Estimates for ideal, clean interfaces

film of Heusler Co2FeSi (111) on tetragonal K2MgH4 (001) | ML-r2SCAN+rVV10 (remark: this method failed a lab check: work of separation) | separation work 0.84 J/m^2
film of Heusler Co2MnSn (100) on trigonal TiS2 (0001) | ML-r2SCAN+rVV10 (remark: this method failed a lab check: work of separation) | separation work 2.1 J/m^2
film of fcc Cu (110) on fcc Pb (111) | ML-r2SCAN+rVV10 | separation work 1.95 J/m^2
film of cubic ScPt (111) on antifluorite Rh2P (111) | ML-r2SCAN+rVV10 | separation work 2.87 J/m^2
film of orthorhombic Ti6Ge5 (010) on cubic ThN (100) | ML-r2SCAN+rVV10 | separation work 2.15 J/m^2
film of hexagonal AuSn (0001) on rhombohedral RbSmO2 (10-14) | ML-r2SCAN+rVV10 (remark: this method failed a lab check: work of separation) | separation work 0.99 J/m^2
R-3m CaCN2(11-20) on F-43m AlAs(110) | ML-r2SCAN+rVV10 | separation work 1.18 J/m^2
film of C15 YRh2 (100) on orthorhombic Y3TaO7 (010) | ML-r2SCAN+rVV10 (remark: this method failed a lab check: work of separation) | separation work 2.38 J/m^2
film of tetragonal TiAlN2 (001) [rock salt (100)] on tetragonal PdS (001) | ML-r2SCAN+rVV10 (remark: this method failed a lab check: work of separation) | separation work 2.61 J/m^2
film of cubic LaB6 (111) on orthorhombic CoB (001) | ML-r2SCAN+rVV10 | separation work 3.35 J/m^2
film of cubic HoTl (110) on hexagonal FeSn (20-21) | ML-r2SCAN+rVV10 | separation work 2.05 J/m^2
film of antifluorite Ir2P (111) on rhombohedral RbDyO2 (10-11) | ML-r2SCAN+rVV10 (remark: this method failed a lab check: work of separation) | separation work 0.6 J/m^2
film of cubic FeRh (100) on orthorhombic Ca2Ge (100) | ML-r2SCAN+rVV10 (remark: this method failed a lab check: work of separation) | separation work 2.33 J/m^2
Cu(001) on BeO(10−10) (wurtzite structure) | ML-r2SCAN+rVV10 (remark: this method failed a lab check: a work of adhesion's change between two substrates) | ideal work of separation (W_sep) 0.74 J/m^2
CoAl (110)/TiSi (001) (FeB type) | ML-r2SCAN+rVV10 (remark: this method has passed no lab check, and failed one on pairs that react) | ideal work of separation (W_sep) 3.09 J/m^2
P63/mmc Mo2GaC(10-10) on Pm-3m RuAl(110) | ML-r2SCAN+rVV10 | separation work 2.75 J/m^2